Estimates, from a fitted model

Columns: ML-estimated fundamental gap [eV]; ML-estimated isotropic shear modulus [GPa]; ML-estimated bulk modulus K [gigapascals]
Lu0.1Dy0.9VO4 is 3.69 53 130
erbium aluminate is 7.85 123 210
AsIS4Zr3 is 1.07 23.0 35
KO6W2 (R-3m) is 2.54 72 140
Ca3O10SiSrTe2 is 4.33 32.8 66
Cd0.23Ga0.77Sb0.8Te0.2 is 0.75 27.5 54
Ge2H6Se is 4.23 6.3 9
Ag0.98Na0.02InSe2 is 1.30 13.2 44
Ti2Ag2W2S11 (Pnma) is 1.08 19.2 38
Co2K3O6Sb is 2.21 30.8 77
MnOS is 2.40 36.1 78
BaTa2O3(PO4)2 (R-3m) is 4.01 55 65
Mg6NiO22Te4Tl6 is 3.08 32.0 68
SiSe1.95S0.05O6 is 5.66 31.4 38
Tl2Sn(BSe3)2 is 1.59 11.4 23
In1.9Sn0.1O3 is 3.67 63 170
AgGaSiS4 is 3.44 21.4 45
MgGa4Sb4Se is 1.00 27.9 55
Cu2Zn0.5Cd0.5GeSe4 is 1.30 25.5 65
SbNO0.95S0.05 is 2.43 18.2 32
Ca9Mg3P8 is 2.05 34.1 52
LiS5Tb3 is 2.35 35.8 71
NdMn6.8Co0.2O12 is 1.20 68 170
C2MnS2Sb2 is 1.90 12.3 22